TiAl(101)/RuO2(110) (rutile structure) stack by ML-r2SCAN+rVV10 (remark: this method failed a lab check) → interfacial cleavage energy 4.76 J/m²
Cu3Au(111)/InTaO4(010) (wolframite structure) stack by ML-r2SCAN+rVV10 (remark: this method failed a lab check) → interfacial cleavage energy 1.20 J/m²
Sn(100)/LiTaO3(11−20) (lithium niobate structure) stack by ML-r2SCAN+rVV10 (remark: this method failed a lab check) → interfacial cleavage energy 0.52 J/m²
Cu3Au(111) on KTaO3(110) (cubic perovskite structure) by ML-r2SCAN+rVV10 (remark: this method failed a lab check) → interfacial cleavage energy 0.75 J/m²